Machine-learning estimates

Calculations on CaCo2F8 (C2/m) with ML-r2SCAN+rVV10 yield a predicted direct band gap deformation potential ∂E<sub>g</sub>,dir/∂ln V of 0.3 eV.
Calculations on orthorhombic sodium niobium oxide NaNbO<sub>3</sub> (Pnma, #62) with ML-r2SCAN meta-GGA yield a predicted direct band gap deformation potential ∂E<sub>g</sub>,dir/∂ln V of -2.7 eV.
With ML-r2SCAN meta-GGA, we obtain for cubic BaCaMoO<sub>6</sub>Sr (F-43m, #216) a predicted direct band gap deformation potential ∂E<sub>g</sub>,dir/∂ln V of -1.8 eV.
With ML-r2SCAN+rVV10, we obtain for triclinic Ag<sub>3</sub>Bi<sub>4</sub>InS<sub>3</sub>Se<sub>6</sub> (P-1, #2) a predicted direct band gap deformation potential ∂E<sub>g</sub>,dir/∂ln V of 0.3 eV.
With ML-r2SCAN meta-GGA, we obtain for monoclinic CsF<sub>4</sub>HOTe (P2<sub>1</sub>, #4) a predicted direct band gap deformation potential ∂E<sub>g</sub>,dir/∂ln V of -0.2 eV.
With ML-r2SCAN meta-GGA, we obtain for CuGa2Si2N5 (R3c) a predicted direct band gap deformation potential ∂E<sub>g</sub>,dir/∂ln V of -6.2 eV.
Calculations on monoclinic Ag<sub>9</sub>Bi<sub>2</sub>Ca<sub>3</sub>Sc<sub>3</sub>Te<sub>15</sub> (Cc, #9) with ML-r2SCAN meta-GGA yield a predicted direct band gap deformation potential ∂E<sub>g</sub>,dir/∂ln V of 0.8 eV.
Calculations on Na2KScF6 (Fm-3m) with ML-r2SCAN meta-GGA yield a predicted direct band gap deformation potential ∂E<sub>g</sub>,dir/∂ln V of -3.9 eV.
Calculations on orthorhombic aluminum zirconium molybdenum oxide Al<sub>2</sub>ZrMoO<sub>8</sub> (Cmmm, #65) with ML-r2SCAN meta-GGA yield a predicted direct band gap deformation potential ∂E<sub>g</sub>,dir/∂ln V of -0.8 eV.
With ML-r2SCAN+U, we obtain for CaCrBr4 (R3) a predicted direct band gap deformation potential ∂E<sub>g</sub>,dir/∂ln V of 1.5 eV.
Calculations on Be<sub>3</sub>LiNOF<sub>8</sub> (R3) with ML-r2SCAN meta-GGA yield a predicted direct band gap deformation potential ∂E<sub>g</sub>,dir/∂ln V of -0.5 eV.
With ML-r2SCAN meta-GGA, we obtain for monoclinic F<sub>4</sub>HORbTe (P2<sub>1</sub>, #4) a predicted direct band gap deformation potential ∂E<sub>g</sub>,dir/∂ln V of -0.1 eV.